Estimated by a model fitted to DFT

Task: estimate the estimated DFT (r2SCAN) result for Cr migration by the interstitial mechanism in GeO2 (P3121) (α-quartz, charge +1).
Answer: migration barrier 0.37 eV

Q: What does ML-estimated hybrid DFT (HSE06) give for diffusion of interstitial rhenium in SiC (F-43m, #216) (3C, 3+ charge state)?
A: The migration barrier is 2.61 eV.

Q: What does ML-hybrid DFT (HSE06) give for diffusion of interstitial platinum in MgO (Fm-3m, #225) (rock-salt, 2+ charge state)?
A: The migration barrier is 1.24 eV.

Q: What does ML-DFT (r2SCAN) give for titanium-vacancy-assisted migration of titanium-site iodine in TiN (Fm-3m, #225) (rock-salt)?
A: The migration barrier is 4.07 eV.

Task: estimate the ML-predicted DFT (r2SCAN) result for oxygen-vacancy-assisted migration of oxygen-site arsenic in Al2O3 (C2/m, #12) (θ-phase, 1+ charge state).
Answer: migration barrier 2.82 eV

Q: What does surrogate DFT (r2SCAN) give for diffusion of interstitial indium in ZrSiO4 (I41/amd, #141) (zircon-type, 3+ charge state)?
A: The migration barrier is 0.36 eV.

Q: What does estimated DFT (r2SCAN) give for Ta migration by the interstitial mechanism in GaAs (F-43m) (zinc-blende, charge +2)?
A: The migration barrier is 1.82 eV.

Q: What does surrogate hybrid DFT (HSE06) give for diffusion of interstitial antimony in Sc2O3 (Ia-3, #206) (bixbyite, 5+ charge state)?
A: The migration barrier is 2.51 eV.

Q: What does estimated hybrid DFT (HSE06) give for diffusion of interstitial manganese in HfSiO4 (I41/amd, #141) (zircon-type, 3+ charge state)?
A: The migration barrier is 0.76 eV.

Q: What does ML-estimated hybrid DFT (HSE06) give for diffusion of interstitial hafnium in YOF (R-3m, #166) (rhombohedral, 4+ charge state)?
A: The migration barrier is 2.13 eV.

Q: What does ML-DFT (r2SCAN) give for diffusion of interstitial iron in InGaZnO4 (P2/m, #10) (ordered crystalline, 1+ charge state)?
A: The migration barrier is 0.42 eV.

Task: estimate the ML-predicted DFT (r2SCAN) result for diffusion of interstitial nickel in ZrO2 (P42/nmc, #137) (tetragonal, 2+ charge state).
Answer: migration barrier 2.28 eV

Q: What does ML-DFT (r2SCAN) give for diffusion of interstitial bromine in ZnO (P63mc, #186) (wurtzite, 3+ charge state)?
A: The migration barrier is 0.92 eV.

Task: estimate the ML-predicted DFT (r2SCAN) result for Pd migration by the interstitial mechanism in Cu2O (Pn-3m) (cuprite, charge 0).
Answer: migration barrier 0.59 eV

Task: estimate the ML-predicted hybrid DFT (HSE06) result for diffusion of interstitial beryllium in ZnSe (F-43m, #216) (zinc-blende, 2+ charge state).
Answer: migration barrier 0.72 eV

Q: What does ML-predicted DFT (r2SCAN) give for diffusion of interstitial vanadium in CaF2 (Fm-3m, #225) (fluorite-type, 1+ charge state)?
A: The migration barrier is 1.62 eV.

Task: estimate the surrogate DFT (r2SCAN) result for Sb migration by the interstitial mechanism in WS2 (P63/mmc) (bulk 2H, charge +1).
Answer: migration barrier 1.12 eV

Task: estimate the ML-predicted hybrid DFT (HSE06) result for diffusion of interstitial sulfur in HfO2 (P21/c, #14) (monoclinic, neutral charge state).
Answer: migration barrier 1.78 eV

Q: What does estimated DFT (r2SCAN) give for Be migration by the interstitial mechanism in CdTe (F-43m) (zinc-blende, charge +2)?
A: The migration barrier is 0.66 eV.

Task: estimate the ML-hybrid DFT (HSE06) result for boron-vacancy-assisted migration of boron-site strontium in BN (F-43m, #216) (zinc-blende, 4- charge state).
Answer: migration barrier 3.71 eV

Task: estimate the surrogate DFT (r2SCAN) result for nitrogen-vacancy-assisted migration of nitrogen-site arsenic in GaN (P63mc, #186) (wurtzite, 1- charge state).
Answer: migration barrier 4.33 eV

Q: What does surrogate DFT (r2SCAN) give for carbon-vacancy-assisted migration of carbon-site manganese in TaC (Fm-3m, #225) (rock-salt)?
A: The migration barrier is 5.55 eV.

Q: What does ML-estimated DFT (r2SCAN) give for diffusion of interstitial palladium in BeO (P63mc, #186) (wurtzite, 2+ charge state)?
A: The migration barrier is 1.34 eV.

Task: estimate the ML-estimated DFT (r2SCAN) result for diffusion of interstitial hydrogen in In2O3 (Ia-3, #206) (bixbyite, 1+ charge state).
Answer: migration barrier 0.87 eV